amorphous Ge37Ga15Se39Te9 was studied in an ML model of a learned potential, where its density equals 4.84 g/cm³.
Within an ML model of a learned potential, amorphous Y47Si37La16 oxide is found to have a density of 4.51 g/cm³.
amorphous Ge22Si13S47Se18 was studied in an ML model of a learned potential, where its density equals 2.68 g/cm³.
Within an ML model of a learned potential, amorphous Al50Y30Si20 oxynitride with 29% N is found to have a density of 3.73 g/cm³.
Within an ML model of a learned potential, amorphous Si78Sr22 oxynitride with 14% N is found to have a density of 2.90 g/cm³.
Within an ML model of a learned potential, amorphous tantalum aluminum silicon oxide (Ta0.54Al0.33Si0.13O2.105) is found to have a density of 5.22 g/cm³.
a-La17.4Al13.3Si9.7O47.6N11.9 was studied in an ML model of a learned potential, where its density equals 4.61 g/cm³.
a-S-Sb-Se (19 at.% Sb and 8 at.% Se, balance S) was studied in an ML model of a learned potential, where its density equals 3.21 g/cm³.
Within an ML model of a learned potential, a-Si23.4Y5.3Al4.3Ti2.5O61.3N3.2 is found to have a density of 2.80 g/cm³.
Within an ML model of a learned potential, amorphous yttrium lanthanum strontium oxide (Y0.36La0.33Sr0.31O1.345) is found to have a density of 4.93 g/cm³.
amorphous As70La25Al5 oxide was studied in an ML model of a learned potential, where its density equals 4.33 g/cm³.
amorphous As45Ge12Se35Te8 was studied in an ML model of a learned potential, where its density equals 4.44 g/cm³.
Within an ML model of a learned potential, a-Si-Al-Zr-O (cation ratio Si:Al:Zr = 82:10:8) is found to have a density of 2.40 g/cm³.
Within an ML model of a learned potential, amorphous Si56Al35Ru9 oxide is found to have a density of 2.54 g/cm³.
a-Se-Al-Sb (19 at.% Al and 5 at.% Sb, balance Se) was studied in an ML model of a learned potential, where its density equals 4.10 g/cm³.
Within an ML model of a learned potential, a-Mg52.5O37.5N10 is found to have a density of 2.87 g/cm³.